Surrogate-model predictions

When Nb on W's site next to Si on S's site in 2H-WS2 (space group P63/mmc) is calculated with ML-predicted HSE, the E_b (Nb_W^{-} + Si_S^{-} -> (Nb_W–Si_S)^{2-}, positive means attraction) is -0.74 eV.
When the Sc_Y–Si_Y center in cubic yttria (space group Ia-3) is calculated with ML-HSE, the E_b (Sc_Y^{0} + Si_Y^{+} -> (Sc_Y–Si_Y)^{+}, positive means attraction) is 0.33 eV.